Rough figures, taken from calculations and perturbed at random

rutile TiO2, V_O-V_Ti complex; approximate HSE06 (remark: sensitive to the host's soft mode; the host may rearrange around v_O–v_Ti(+2); a lower state of v_O–v_Ti(+2) may be missing; the host may rearrange around v_Ti(0)); binding energy (attraction positive) for v_O(+2) + v_Ti(0) → v_O–v_Ti(+2): 0.07 eV
hexagonal La2O3, nearest-neighbor pair of an oxygen vacancy and zirconium substituting for lanthanum; approximate HSE06; binding energy (positive if they attract) (Zr_La(-1) + v_O(-2) → Zr_La–v_O(-3)): 0.8 eV
zinc-blende GaAs in F-43m, As occupying one Ga site in the first coordination shell of a single As atom replacing Ga; approximate HSE06; pair binding energy at total charge +2: 0.27 eV
zinc-blende CdTe, 1NN complex of an empty Te lattice site with Ga on the Cd sublattice; approximate HSE06; binding energy (positive if they attract) (Ga_Cd(+1) + v_Te(0) → Ga_Cd–v_Te(+1)): 0.5 eV
monoclinic ZrO2, nearest-neighbour pair of H at an interstitial site and Ca substituting for Zr; approximate HSE06; complex binding energy for total charge -1: 0.66 eV
4H-SiC in P63mc, S at a site normally held by C next to the As_Si substitutional defect; approximate HSE06; binding energy (positive if they attract) (As_Si(+1) + S_C(+1) → As_Si–S_C(+2)): -0.39 eV
α-Al2O3, vacancy left by a missing Al atom as a nearest neighbour of the F_O substitutional defect; approximate HSE06 (remark: v_Al can rearrange into a lower defect); pair binding energy (F_O(+1) + v_Al(-2) → F_O–v_Al(-1)): 1.43 eV
zircon (ZrSiO4), one Al atom in place of a host Si atom adjacent to a single La atom replacing Zr; approximate HSE06; binding energy (positive if they attract) (Al_Si(-1) + La_Zr(-1) → Al_Si–La_Zr(-2)): -0.49 eV
silicon, Bi on Si's site next to interstitial N; approximate HSE06; binding energy (positive if they attract) (Bi_Si(+1) + N_i(0) → Bi_Si–N_i(+1)): 1.02 eV
bulk 2H-MoS2, nearest-neighbour configuration of one H atom in an interstitial position and an extra H atom between lattice sites; approximate HSE06; binding energy (positive if they attract) (Fermi level at the valence band's top): 0.45 eV
Cu2O in Pn-3m, first-neighbour pair formed by interstitial H and the Na_Cu substitutional defect; approximate HSE06 (remark: Na_Cu–H_i(-1) is lower with its parts further apart; the host may rearrange around H_i(-1)); complex binding energy, Na_Cu(0) + H_i(-1) → Na_Cu–H_i(-1): 0.26 eV
bixbyite In2O3 in Ia-3, Si replacing an In atom paired with interstitial F; approximate HSE06 (remark: Si_In–F_i(0) is lower with its parts further apart; Si_In–F_i can rearrange into a lower defect; F_i can rearrange into a lower defect); binding energy for all-neutral constituents: 2.52 eV